Estimated by a model fitted to DFT

ordered Hf₀.₅Zr₀.₅O₂ (Pc), (Ti_Hf–Se_O) defect complex, atomically ordered alloy; estimated hybrid DFT (HSE06); pair binding energy (energy cost of separating the pair) for neutral pair from neutral constituents: 0.74 eV
β-gallium oxide (C2/m), defect pair of interstitial vanadium and the gallium self-interstitial; ML-hybrid DFT (HSE06); pair binding energy (energy cost of separating the pair) for neutral pair from neutral constituents: 0.9 eV
aluminum arsenide (AlAs), (Te_As–Sc_Al) defect complex; surrogate hybrid DFT (HSE06); pair binding energy (energy cost of separating the pair) for Fermi energy at the conduction band edge: 0.13 eV
wurtzite AlN (P63mc), Ga on N's site next to Zn on Al's site; estimated hybrid DFT (HSE06); pair binding energy (energy cost of separating the pair) for (Ga_N–Zn_Al)⁺⁴ from Ga_N⁺⁴ + Zn_Al⁰: 2.83 eV
zinc-blende GaAs (F-43m), In on Ga's site next to Nb on Ga's site; ML-estimated hybrid DFT (HSE06); pair binding energy (energy cost of separating the pair) for (In_Ga–Nb_Ga)⁺¹ from In_Ga⁰ + Nb_Ga⁺¹: 0.05 eV
rutile titanium dioxide, (Mg_Ti–Be_Ti) defect complex; estimated hybrid DFT (HSE06); pair binding energy (energy cost of separating the pair) for (Be_Ti–Mg_Ti)⁻⁴ from Be_Ti⁻² + Mg_Ti⁻²: -0.16 eV
monoclinic zirconia (P2₁/c), (Si_Zr–Cd_Zr) defect complex; ML-estimated hybrid DFT (HSE06); pair binding energy (energy cost of separating the pair) for neutral pair from neutral constituents: 0.96 eV
IGZO (InGaZnO₄) (P2/m), (Si_Zn–Ag_Ga) defect complex, atomically ordered alloy; ML-predicted hybrid DFT (HSE06); pair binding energy (energy cost of separating the pair) for Fermi energy at mid-gap: 1.56 eV
molybdenite (molybdenum disulfide) (P6₃/mmc), (Ti_Mo–Sn_Mo) defect complex; estimated hybrid DFT (HSE06); pair binding energy (energy cost of separating the pair) for Fermi energy at mid-gap: -0.2 eV
2H-tungsten disulfide, (Hᵢ–Cᵢ) defect complex; ML-estimated hybrid DFT (HSE06); pair binding energy (energy cost of separating the pair) for Fermi energy at the conduction band edge: 2.55 eV
zinc-blende GaSb (F-43m), Al on Ga's site next to La on Ga's site; ML-predicted hybrid DFT (HSE06); pair binding energy (energy cost of separating the pair) for (Al_Ga–La_Ga)⁰ from Al_Ga⁰ + La_Ga⁰: 0.05 eV
4H-silicon carbide, (Vac_C–Re_C) defect complex; ML-estimated hybrid DFT (HSE06); pair binding energy (energy cost of separating the pair) for Fermi energy at mid-gap: 2.23 eV
monoclinic hafnium oxide, (Vac_Hf–Y_Hf) defect complex; surrogate hybrid DFT (HSE06); pair binding energy (energy cost of separating the pair) for Fermi energy at the conduction band edge: -0.62 eV
boron nitride (BN) (F4̄3m), (O_N–Mo_B) defect complex; estimated hybrid DFT (HSE06); pair binding energy (energy cost of separating the pair) for neutral pair from neutral constituents: 2.95 eV
carbon (C) (Fd3̄m), (Sn_C–Bi_C) defect complex; surrogate hybrid DFT (HSE06); pair binding energy (energy cost of separating the pair) for (Bi_C–Sn_C)⁻¹ from Bi_C⁻¹ + Sn_C⁰: -0.76 eV
2H-tungsten diselenide, (Ga_W–Ga_W) defect complex; ML-estimated hybrid DFT (HSE06); pair binding energy (energy cost of separating the pair) for neutral pair from neutral constituents: 0.77 eV
zirconium silicate (ZrSiO₄) (I4₁/amd), (Cᵢ–Ag_Zr) defect complex; ML-predicted hybrid DFT (HSE06); pair binding energy (energy cost of separating the pair) for neutral pair from neutral constituents: 7.75 eV
diamond cubic Si (Fd-3m), interstitial Li next to interstitial Ni; ML-estimated hybrid DFT (HSE06); pair binding energy (energy cost of separating the pair) for neutral pair from neutral constituents: 0.08 eV
gallium nitride (GaN), (Vac_Ga–Y_Ga) defect complex; ML-hybrid DFT (HSE06); pair binding energy (energy cost of separating the pair) for (Y_Ga–Vac_Ga)⁺¹ from Y_Ga⁰ + Vac_Ga⁺¹: 0.46 eV
magnesium oxide (MgO), (Nᵢ–Li_Mg) defect complex; ML-hybrid DFT (HSE06); pair binding energy (energy cost of separating the pair) for (Li_Mg–Nᵢ)⁻² from Li_Mg⁻¹ + Nᵢ⁻¹: -0.26 eV
CuAu-I ordered In₀.₅Ga₀.₅As (P4̄m2), (Naᵢ–P_Ga) defect complex, atomically ordered alloy; ML-predicted hybrid DFT (HSE06); pair binding energy (energy cost of separating the pair) for Fermi energy at mid-gap: -0.12 eV
bixbyite indium oxide (Ia3̄), (Si_O–F_O) defect complex; surrogate hybrid DFT (HSE06); pair binding energy (energy cost of separating the pair) for neutral pair from neutral constituents: 0.88 eV
CaF2 (Fm-3m), Nb on Ca's site next to a vacancy of F; ML-predicted hybrid DFT (HSE06); pair binding energy (energy cost of separating the pair) for neutral pair from neutral constituents: 0.89 eV
cubic Sc2O3 (Ia-3), La on Sc's site next to Li on Sc's site; surrogate hybrid DFT (HSE06); pair binding energy (energy cost of separating the pair) for (La_Sc–Li_Sc)⁰ from La_Sc⁰ + Li_Sc⁰: 0.83 eV